A fitted model's guesses for possibly hypothetical materials (not first-principles results):

Within ML-r2SCAN+rVV10, tetragonal Mg4MnN5 (I-4) is found to have an electron band mass of 1.5 m₀.
Within ML-r2SCAN+rVV10, amorphous Te51Sb27S22 (remark: a learned potential made the glass) is found to have a mass density of 5.3 g/cm^3.
Within ML-r2SCAN+U, monoclinic CrO6Sr2V (P21/c) (300 K) is found to have a lattice contribution to thermal conductivity in the isotopically pure limit of 4 W/(m K).
Gd2Y2Ho2LuScO12 (P1) was studied in ML-r²SCAN, where its electron band mass equals 2.7 m₀.
Within ML-r2SCAN+rVV10, TiIrAu2P5 (P21/m) is found to have a predicted band gap E_g of 0.0 eV.
amorphous Si0.84Y0.16O1.67N0.17 was studied in ML-r²SCAN (remark: a learned potential made the glass), where its formation energy equals -2.8 eV per atom.
GaAs/InAs1−xPx (x = 0.75), strained to InP (001) was studied in ML-HSE06 + spin-orbit coupling (remark: this method failed a lab check), where its hole barrier from GaAs into InAs0.25P0.75 equals 0.4 eV.
monoclinic C14H8N6O2 (P21/c) was studied in ML-r2SCAN+rVV10, where its electron band mass equals 5 m₀.
Within ML-r²SCAN, amorphous SiO2/HfO2 with an oxide layer of 75% Pr and 25% Ga (remark: a learned potential made the glass; this method failed a lab check; the HfO2 is largely crystalline) is found to have a change in threshold voltage of -0.49 V.
amorphous S40Ge39Te14Ga7 was studied in an ML model of a learned potential, where its mass density equals 4.0 g/cm^3.
orthorhombic Bi2O6U (Pca21) was studied in ML-GGA-PBEsol, where its static dielectric constant equals 34.
Within ML-r²SCAN, tetragonal DyO16Pa4ScY2 (P-42m) is found to have a bulk elastic modulus of 199 GPa.
Within ML-HSE, orthorhombic F2O3SrW (Pmn21) (remark: without LO-TO splitting) is found to have a highest Γ-point phonon frequency of 1005 cm-1.
tetragonal Au3Cu4Ni (I4/mmm) was studied in ML-r²SCAN, where its plasma energy ħω_p equals 6.3 eV.
The (100) surface of BaPt2As2 (P21/m) was studied in ML-r²SCAN, where its work function equals 3.8 eV.
cubic GeTe (110)/AlInN2 (010) [wurtzite (10-10)] was studied in ML-r2SCAN+rVV10 (remark: this method failed a lab check), where its interfacial work of separation equals 1.5 J m-2.